Formula, Symmetry, Functional, Static k value
Gd2HfMgO6, "Ibca, orthorhombic", ML-r2SCAN and HSE06, 16
CuNbNi2O8Sb, "Cm, monoclinic", ML-r2SCAN+U and HSE06, 15
B2MoS4, "R3m, rhombohedral", ML-r2SCAN and r2SCAN+rVV10, 9
Cu2F8LaTl, "I422, tetragonal", ML-r2SCAN and HSE06, 10
Ba4Bi3Ir2O21Rh5, "Cmc21, orthorhombic", ML-HSE06, 23
Ag8Pr3Sb3Se15Si, "P2/m, monoclinic", ML-r2SCAN, 34
Lu2O6W, "P212121, orthorhombic", ML-r2SCAN, 19
CdCl2H4I4N2, "C2/m, monoclinic", ML-r2SCAN and r2SCAN+rVV10, 12
Ni2MgO3, Pmmn, "ML-r2SCAN+U+rVV10, with HSE06's ε∞", 11
Au4I5Y, "C2221, orthorhombic", ML-HSEsol, 7
Al2O8PbTi2, "P-3, trigonal", ML-r2SCAN, 12
GaWN3, R3c, ML-r2SCAN, 62
Ga2OSTe, "P-1, triclinic", ML-HSE06+D3, 10
Ba2HfS4, "I4/mmm, tetragonal", ML-r2SCAN and r2SCAN+rVV10, 30
ZnSi5Ge2As7, C2, ML-r2SCAN, 12
CsBr·H2O, "Cmcm, orthorhombic", ML-r2SCAN, 6.3
Lu15O24P, "C2, monoclinic", ML-r2SCAN, 14
La3Y3MnS10, C2/c, ML-r2SCAN+rVV10 and PBEsol+U, 21
AgInSSe, "I212121, orthorhombic", ML-r2SCAN and r2SCAN+rVV10, 10
double perovskite CoMnO6Y2, -, ML-r2SCAN+U and HSE06, 17
AsK12Nb4O36P7, "P-31c, trigonal", ML-r2SCAN, 11
TeO (tellurium(II) oxide), "Pmmn, orthorhombic", "ML-r2SCAN+U, with HSE06's ε∞", 23
AlFO4Se, "C2/c, monoclinic", ML-r2SCAN, 6.0
O21PbTa3Y8, "C2, monoclinic", ML-PBE0, 19